# Predictions of a model fitted to DFT for real and hypothetical materials

crystal & theory & remark & modulus of elasticity in tension [GPa] \\
\hline
a-Ti0.82B0.12Co0.06 & ML-r²SCAN & a learned potential made the glass; the modulus is about 15% above a fully relaxed glass's & 106 \\
amorphous As32In7Se61 & ML-r2SCAN+rVV10 & a learned potential made the glass & 17.4 \\
melt-quenched amorphous Zr0.74Al0.16Ta0.1O1.97 & ML-r2SCAN+rVV10 & a learned potential made the glass & 138 \\
melt-quenched amorphous Si0.42Se0.27As0.26Ge0.05 & ML-r2SCAN+rVV10 & a learned potential made the glass & 39.8 \\
melt-quenched amorphous Se0.43Si0.29Sb0.2Te0.08 & ML-r2SCAN+rVV10 & a learned potential made the glass & 20.8 \\
melt-quenched amorphous Ge0.35Se0.34Te0.31 & ML-r2SCAN+rVV10 & a learned potential made the glass & 20.2 \\
amorphous Nb30Al30Si20Y20 oxide & ML-r2SCAN+rVV10 & a learned potential made the glass & 97 \\
melt-quenched amorphous S0.79As0.14Se0.07 & ML-r2SCAN+rVV10 & a learned potential made the glass & 10.8 \\
melt-quenched amorphous silicon-carbon (55 at.% Si and 45 at.% C, density 2.618 g/cm³) & ML-r2SCAN+rVV10 & a learned potential made the glass & 230 \\
melt-quenched amorphous calcium lutetium oxynitride (Ca0.55Lu0.45O0.49N0.49) & ML-r2SCAN+rVV10 & a learned potential made the glass & 79 \\
amorphous Se92Si8 oxide & ML-r2SCAN+rVV10 & a learned potential made the glass & 37.1 \\
a-Fe0.64Y0.25Co0.11 & ML-r²SCAN & a learned potential made the glass; the modulus is about 15% above a fully relaxed glass's & 82 \\
melt-quenched amorphous Co0.52N0.36Ni0.12 & ML-r²SCAN & a learned potential made the glass; the modulus is about 15% above a fully relaxed glass's & 135 \\
amorphous Ca51Si49 oxide & ML-r2SCAN+rVV10 & a learned potential made the glass & 72 \\
melt-quenched amorphous Si0.93Ta0.07Ox & ML-r2SCAN+rVV10 & a learned potential made the glass & 67 \\
melt-quenched amorphous tantalum silicon boron oxynitride (Ta0.48Si0.3B0.22O0.893N0.825) & ML-r2SCAN+rVV10 & a learned potential made the glass & 125 \\